Within ML-r2SCAN with HSE06 band edges, interstitial Pb in Pb3Si2O7 (R-3c) (remark: further charges may be stable) is found to have a charge-state transition level (1+/0) referenced to the VBM of 2.80 eV.
Within ML-HSE, Ba_i in BaLiHgP5 (Pna2_1) (remark: further charges may be stable) is found to have a charge-state transition level (1+/0) referenced to the VBM of 1.48 eV.
Sn on Cd's site in BeCdSn2As4 (I-4) was studied in ML-DD-RSH-CAM (remark: further charges may be stable), where its charge-state transition level (1+/0) referenced to the VBM equals 0.88 eV.
Within ML-r2SCAN with HSE06 band edges, N on O's site in BaGeTeO6 (P-6c2) (remark: further charges may be stable) is found to have a charge-state transition level (1+/0) referenced to the VBM of 1.34 eV.
V_O in ZnMo2O5 (Pbcn) was studied in ML-r2SCAN with HSE06 band edges (remark: further charges may be stable), where its charge-state transition level (1+/0) referenced to the VBM equals 0.96 eV.
Within ML-HSE, O_i in VGa2AsO8 (I4/mmm) (remark: further charges may be stable) is found to have a charge-state transition level (1+/0) referenced to the VBM of 1.08 eV.
Within ML-r2SCAN+rVV10 with HSE06 band edges, S_i in BaCd3S4 (P3_121) (remark: further charges may be stable) is found to have a charge-state transition level (1+/0) referenced to the VBM of 0.59 eV.
Within ML-DD-RSH-CAM, Hf_Ba in Ba2HfO4 (I4/mmm) (remark: further charges may be stable) is found to have a charge-state transition level (1+/0) referenced to the VBM of 5.38 eV.
Within ML-DD-RSH-CAM, v_N in C17H16N4S (P-1) (remark: further charges may be stable) is found to have a charge-state transition level (1+/0) referenced to the VBM of 0.95 eV.
Within ML-r2SCAN+rVV10 with HSE06 band edges, interstitial Si in Al4Si7Te18As4 (C2/m) (remark: further charges may be stable) is found to have a charge-state transition level (1+/0) referenced to the VBM of 0.72 eV.
Li on Nb's site in Li4VNb3O12 (R3) was studied in ML-HSE (remark: further charges may be stable), where its charge-state transition level (1+/0) referenced to the VBM equals 1.67 eV.
Zr on Cu's site in CuAlSe2 (I-42d) was studied in ML-HSE (remark: further charges may be stable), where its charge-state transition level (1+/0) referenced to the VBM equals 1.67 eV.
Within ML-DD-RSH-CAM, Te_Be in Be3Se2Te (Cc) (remark: further charges may be stable) is found to have a charge-state transition level (1+/0) referenced to the VBM of 1.16 eV.
Within ML-HSE, Ag on Nb's site in Ag4Ta3NbO12 (R3) (remark: further charges may be stable) is found to have a charge-state transition level (1+/0) referenced to the VBM of 0.37 eV.
Within ML-DD-RSH-CAM, v_Si in Si (Pbam) (remark: further charges may be stable) is found to have a charge-state transition level (1+/0) referenced to the VBM of 0.21 eV.
Within ML-DD-RSH-CAM, Si_Ga in ordered In0.5Ga0.5N (I-42d) (remark: further charges may be stable) is found to have a charge-state transition level (1+/0) referenced to the VBM of 1.67 eV.
P_Se in InSe (C2/m) was studied in ML-HSE (remark: further charges may be stable), where its charge-state transition level (1+/0) referenced to the VBM equals 0.23 eV.
Within ML-DD-RSH-CAM, Se vacancy in Y2CaSe4 (Fd-3m) (remark: further charges may be stable) is found to have a charge-state transition level (1+/0) referenced to the VBM of 2.91 eV.
Mn_Zr in Pb3ZrTc2O9 (Cm) was studied in ML-r2SCAN with HSE06 band edges (remark: further charges may be stable), where its charge-state transition level (1+/0) referenced to the VBM equals 0.51 eV.
As_Se in BaB2Se6 (Cmce) was studied in ML-r2SCAN with HSE06 band edges (remark: further charges may be stable), where its charge-state transition level (1+/0) referenced to the VBM equals 0.76 eV.
Zr_Er in TbErNa2Se4 (Cmm2) was studied in ML-r2SCAN with HSE06 band edges (remark: further charges may be stable; 4f levels left out), where its charge-state transition level (1+/0) referenced to the VBM equals 1.85 eV.
Mg_i in Ca5MgSe6 (C2/m) was studied in ML-r2SCAN+rVV10 with HSE06 band edges (remark: further charges may be stable), where its charge-state transition level (1+/0) referenced to the VBM equals 2.95 eV.
Te on S's site in Ba5Se2S3 (C2/m) was studied in ML-HSE (remark: further charges may be stable), where its charge-state transition level (1+/0) referenced to the VBM equals 0.08 eV.
Y_i in Fe4Y6O15 (R3) was studied in ML-DD-RSH-CAM (remark: further charges may be stable), where its charge-state transition level (1+/0) referenced to the VBM equals 4.38 eV.
Within ML-r2SCAN with HSE06 band edges, Cu_N in Y2(CN2)3 (R-3c) (remark: further charges may be stable) is found to have a charge-state transition level (1+/0) referenced to the VBM of 2.40 eV.
Within ML-HSE, interstitial Li in LiCd2InS4 (I-42m) (remark: further charges may be stable) is found to have a charge-state transition level (1+/0) referenced to the VBM of 2.65 eV.
Within ML-r2SCAN with HSE06 band edges, H_i in ErMoO4Cl (C2/m) (remark: further charges may be stable; 4f levels left out) is found to have a charge-state transition level (1+/0) referenced to the VBM of 2.56 eV.
Within ML-r2SCAN with HSE06 band edges, Zr_Y in YVO4 (I4_1/a) (remark: further charges may be stable) is found to have a charge-state transition level (1+/0) referenced to the VBM of 3.32 eV.
Ho on Zn's site in BaSrZn2S2Se2 (P3m1) was studied in ML-HSE (remark: further charges may be stable; 4f levels left out), where its charge-state transition level (1+/0) referenced to the VBM equals 2.49 eV.
Ti_Ca in SrCa3TiWN6 (P-1) was studied in ML-HSE (remark: further charges may be stable), where its charge-state transition level (1+/0) referenced to the VBM equals 2.84 eV.
As_Si in Cu2MgSiTe3S (Cm) was studied in ML-r2SCAN+rVV10 with HSE06 band edges (remark: further charges may be stable), where its charge-state transition level (1+/0) referenced to the VBM equals 0.63 eV.
Within ML-r2SCAN with HSE06 band edges, Zr_Sc in YSc3Se6 (P2_1/m) (remark: further charges may be stable) is found to have a charge-state transition level (1+/0) referenced to the VBM of 1.13 eV.